Approximate values: calculated results with some random noise added.

Checked the approximate DFT-HSE06 complex binding energy for neutral defects (positive if bound) for Ge on Al's site next to Zn on Al's site in wurtzite AlN (P63mc) and got about 5.04 eV.
Modelling the (Se_As + Si_Ga) complex in gallium arsenide with approximate DFT-HSE06, one finds that the complex binding energy for neutral defects (positive if bound) is -0.56 eV.
The approximate DFT-HSE06 data give the complex binding energy for neutral defects (positive if bound) for Lu on Hf's site next to N on O's site in monoclinic HfO2 (P21/c) as about 1.27 eV.
The approximate DFT-HSE06 data give the complex binding energy for neutral defects (positive if bound) for the (Sn_In + V_Ga) complex in IGZO (P2/m, ordered alloy) (remark: the host may rearrange around v_Ga(0); v_Ga can rearrange into a lower defect) as about 1.25 eV.
For the (Ga_Al + Ge_Al) complex in alpha-alumina (R-3c), the approximate DFT-HSE06 complex binding energy for neutral defects (positive if bound) is about -0.05 eV.
Here the complex binding energy for neutral defects (positive if bound) for the (Y_Al + N_i) complex in aluminum nitride is given by approximate DFT-HSE06 as about 0.12 eV.
System: the (Lu_Hf + Sr_Hf) complex in m-hafnium oxide (remark: the host may rearrange around Lu_Hf–Sr_Hf(0); the host may rearrange around Sr_Hf(0)); functional: approximate DFT-HSE06; complex binding energy for neutral defects (positive if bound): 1.1 eV.
For reference, the approximate DFT-HSE06 complex binding energy for neutral defects (positive if bound) for the (In_Ga + Mg_Ga) complex in monoclinic gallium oxide is -0.09 eV.
For reference, the approximate DFT-HSE06 complex binding energy for neutral defects (positive if bound) for B on C's site next to N on C's site in 4H-SiC (P63mc) is 2.67 eV.
Approximate DFT-HSE06 predicts the complex binding energy for neutral defects (positive if bound) for C on O's site next to Nb on Zr's site in monoclinic ZrO2 (P21/c) to be about 1.58 eV.
With approximate DFT-HSE06, the complex binding energy for neutral defects (positive if bound) for N on O's site next to Sn on In's site in bixbyite In2O3 (Ia-3) is about 1.26 eV.
Our approximate DFT-HSE06 estimate of the complex binding energy for neutral defects (positive if bound) for the (V_O + V_O) complex in cubic yttrium oxide (Ia-3) is 0.1 eV.
As for Ta on W's site next to a vacancy of S in 2H-WS2 (P63/mmc), the complex binding energy for neutral defects (positive if bound) with approximate DFT-HSE06 comes out at about -0.02 eV.
When the (B_Si + Si_Hf) complex in zircon-type hafnium silicate is treated with approximate DFT-HSE06, the complex binding energy for neutral defects (positive if bound) is about 1.22 eV.
If approximate DFT-HSE06 is used for the (La_Al + O_i) complex in alpha-alumina, the resulting complex binding energy for neutral defects (positive if bound) is 0.82 eV.
For the (Hf_Zr + Ta_Zr) complex in monoclinic zirconia, approximate DFT-HSE06 gives the complex binding energy for neutral defects (positive if bound) as 0.39 eV.
